# Machine-learning estimates for known or invented materials (not calculations)

Formula; Method; Remark; Result
amorphous Se0.49Ge0.26Si0.21S0.04; ML-r²SCAN+D3; a learned potential made the glass; estimated Eg (without band tails) 1.75 eV
amorphous S0.82Ge0.1Si0.08; ML-r²SCAN+D3; a learned potential made the glass; estimated Eg (without band tails) 2.51 eV
amorphous yttrium silicon magnesium titanium oxynitride (Si/(Y+Si+Mg+Ti) = 0.31, Mg/(Y+Si+Mg+Ti) = 0.13, Ti/(Y+Si+Mg+Ti) = 0.03, N/(N+O) = 0.23); ML-r2SCAN meta-GGA; a learned potential made the glass; estimated E_gap (incl. tail states) 3.11 eV
amorphous Ge19Si14Te67; ML-r²SCAN+D3; a learned potential made the glass; estimated Eg (without band tails) 1.03 eV
amorphous Ga14Ge21Te65; ML-HSE06 hybrid DFT; a learned potential made the glass; estimated Eg (without band tails) 1.31 eV
amorphous silicon scandium titanium oxynitride (Sc/(Si+Sc+Ti) = 0.35, Ti/(Si+Sc+Ti) = 0.09, N/(N+O) = 0.08); ML-HSE06 hybrid DFT; a learned potential made the glass; estimated E_gap (incl. tail states) 4.14 eV
amorphous silicon lanthanum aluminum oxynitride (La/(Si+La+Al) = 0.34, Al/(Si+La+Al) = 0.23, N/(N+O) = 0.2); ML-HSE06 hybrid DFT; a learned potential made the glass; estimated E_gap (incl. tail states) 4.43 eV
amorphous Si0.83Ti0.17Ox; ML-r2SCAN meta-GGA; a learned potential made the glass; estimated E_gap (incl. tail states) 3.88 eV
amorphous Y0.42Si0.4La0.18O1.7; ML-HSE06 hybrid DFT; a learned potential made the glass; estimated E_gap (incl. tail states) 5.61 eV
amorphous Si0.69Ta0.31O2.16; ML-r2SCAN meta-GGA; a learned potential made the glass; estimated E_gap (incl. tail states) 4.17 eV
amorphous Al44Si29Cd27 oxide; ML-r2SCAN meta-GGA; a learned potential made the glass; estimated E_gap (incl. tail states) 3.41 eV
amorphous Ti82Mg16Si2 oxide; ML-HSE06 hybrid DFT; a learned potential made the glass; estimated E_gap (incl. tail states) 3.86 eV
amorphous Ga16Ge33Te40Se11; ML-HSE06 hybrid DFT; a learned potential made the glass; estimated Eg (without band tails) 1.48 eV
amorphous Se0.36As0.32S0.2Ge0.12; ML-r²SCAN+D3; a learned potential made the glass; estimated Eg (without band tails) 1.83 eV
amorphous Mg38Sb35Al18Ta9 oxide; ML-HSE06 hybrid DFT; a learned potential made the glass; estimated E_gap (incl. tail states) 4.29 eV
amorphous Ge45Se55; ML-HSE06 hybrid DFT; a learned potential made the glass; estimated Eg (without band tails) 1.97 eV
amorphous As65Y32Ti3 oxynitride with 37% N; ML-r2SCAN meta-GGA; a learned potential made the glass; estimated E_gap (incl. tail states) 2.55 eV
amorphous yttrium gallium aluminum oxynitride (Ga/(Y+Ga+Al) = 0.37, Al/(Y+Ga+Al) = 0.14, N/(N+O) = 0.2); ML-HSE06 hybrid DFT; a learned potential made the glass; estimated E_gap (incl. tail states) 3.80 eV
amorphous Si55Sr28Y17 oxynitride with 5% N; ML-r2SCAN meta-GGA; a learned potential made the glass; estimated E_gap (incl. tail states) 4.03 eV
amorphous Sr37Al27Si20Ta16 oxide; ML-HSE06 hybrid DFT; a learned potential made the glass; estimated E_gap (incl. tail states) 5.27 eV
amorphous silicon lanthanum oxynitride (La/(Si+La) = 0.14, N/(N+O) = 0.07); ML-HSE06 hybrid DFT; a learned potential made the glass; estimated E_gap (incl. tail states) 5.08 eV
amorphous As26S68Se6; ML-HSE06 hybrid DFT; a learned potential made the glass; estimated Eg (without band tails) 2.71 eV
amorphous Se0.53Te0.22Ga0.11Ge0.1Si0.04; ML-HSE06 hybrid DFT; a learned potential made the glass; estimated Eg (without band tails) 1.81 eV
amorphous aluminum silicon tantalum oxynitride (Si/(Al+Si+Ta) = 0.36, Ta/(Al+Si+Ta) = 0.16, N/(N+O) = 0.12); ML-r2SCAN meta-GGA; a learned potential made the glass; estimated E_gap (incl. tail states) 3.22 eV
amorphous Si0.65La0.17Mg0.11Ta0.07O1.84; ML-r2SCAN meta-GGA; a learned potential made the glass; estimated E_gap (incl. tail states) 4.28 eV
amorphous Al39Si37Y24 oxynitride with 20% N; ML-r2SCAN meta-GGA; a learned potential made the glass; estimated E_gap (incl. tail states) 3.63 eV
amorphous Ge33As23Se44; ML-r²SCAN+D3; a learned potential made the glass; estimated Eg (without band tails) 1.43 eV
amorphous Te0.55Si0.34Se0.11; ML-HSE06 hybrid DFT; a learned potential made the glass; estimated Eg (without band tails) 1.92 eV
amorphous silicon scandium titanium oxynitride (Sc/(Si+Sc+Ti) = 0.11, Ti/(Si+Sc+Ti) = 0.07, N/(N+O) = 0.3); ML-HSE06 hybrid DFT; a learned potential made the glass; estimated E_gap (incl. tail states) 3.49 eV
amorphous Si0.96Sr0.04O1.96; ML-r2SCAN meta-GGA; a learned potential made the glass; estimated E_gap (incl. tail states) 4.79 eV
amorphous silicon aluminum lanthanum oxynitride (Al/(Si+Al+La) = 0.27, La/(Si+Al+La) = 0.18, N/(N+O) = 0.2); ML-HSE06 hybrid DFT; a learned potential made the glass; estimated E_gap (incl. tail states) 4.57 eV
amorphous Se0.45S0.44Te0.06Ga0.05; ML-HSE06 hybrid DFT; a learned potential made the glass; estimated Eg (without band tails) 2.14 eV